Ti6CuGa (P-4m2) by ML-r²SCAN -> predicted bandgap 0.0 eV
Pt2Ge (I4/mmm), interstitial Pt (Pt_i) diffusion, path: the easiest by ML-r2SCAN on a learned potential's paths -> diffusion barrier 1.0 eV
BaTh3ON3 (Pm-3m), (100) surface by an ML model of the study of adsorption in HSE06 (starting from r2SCAN's structures) -> DFT-HSE06 adsorption energy of atomic hydrogen -0.7 eV
Sr2CdGe2OS6 (C2/m), at 300 K by ML-r²SCAN -> kL (no isotope scattering) 1.1 W/m-K
Rb2Li2ZrSe4 (C2/m) by ML-r2SCAN+rVV10 -> effective mass of electrons 0.6 m_e
SrYAu2Al4 (Amm2) by ML-r²SCAN -> bulk modulus B0 80 GPa
cubic HfRu (100) on a cubic ZrO2 (111) substrate by ML-r2SCAN+rVV10 with HSE06 band edges (remark: this method failed a lab check) -> n-type SBH 0.9 eV
Au3Si2 (R-3c), (01-12) surface by ML-r²SCAN -> specific surface energy 0.6 J/m²
HgBeSe2 (I-42d) by ML-r2SCAN and r2SCAN+rVV10 -> high-frequency dielectric constant 7.8
a-HfO2 with a largely disordered Ba3Ca metal gate by ML-r²SCAN (remark: a learned potential made the glass; this method failed a lab check) -> effective work function 3.2 eV
Sr2Cr5Ni8B2P7 (Amm2) by ML-r²SCAN -> rigidity modulus 83 GPa
CaCuZnGa2 (I-4m2), (116) surface by ML-r²SCAN -> r2SCAN-calculated adsorption energy E_ads for CO -0.8 eV
Ag2Bi4SeO9 (P21/c) by ML-r²SCAN (remark: without LO-TO splitting) -> highest phonon wavenumber at q = 0 (without LO–TO splitting) 689 cm⁻¹
SnMgAs2 (P41212) by ML-HSE06 -> predicted bandgap 1.4 eV
F-43m CdTe(111)B on I-42d CuInS2(101) by ML-r2SCAN+rVV10 with HSE06 band edges -> Ev(CdTe) - Ev(CuInS2) 0.1 eV
La3NiCu2ZnGa2 (Amm2) by ML-r²SCAN -> bulk modulus B0 71 GPa
BaTe (Fm-3m), Tb replacing Ba (Tb_Ba), at the chemical potential limit most favorable to the defect by ML-r2SCAN+rVV10 with HSE06 band edges (remark: further charges may be stable) -> defect formation energy at mid-gap -0.5 eV
Ni3IrRh2Se18 (P-1), neutral Se vacancy, Se-rich by ML-r2SCAN+rVV10 -> defect formation energy 1.2 eV
CuMg24Zn4V3S32 (Immm) by ML-r2SCAN+U -> bulk modulus B0 83 GPa
Hf8MgN6 (Amm2) by ML-r2SCAN+rVV10 -> predicted bandgap 0.0 eV
Pm3Tl9Sn2S13 (P21/m) by ML-r2SCAN+rVV10 -> effective mass (holes) 0.6 m_e
Na2CdInO4 (P2/m), (001) surface by ML-PBEsol -> electron work function 3.7 eV
silicon aluminum oxynitride glass (Si0.61Al0.39O1.404N0.267) by ML-HSE06 (remark: a learned potential made the glass) -> predicted E_gap (incl. tail states) 4.8 eV
ScNdAl5 (P4/mmm), (112) surface by ML-RPBE -> ΔE_S (RPBE) -2.2 eV